hexagonal Pm (0001)/rhombohedral RbLuO₂ (0001)
functional: ML-r2SCAN+rVV10 with HSE06 band edges
remark: this method failed a lab check; 4f levels left out
electron barrier height: 4.45 eV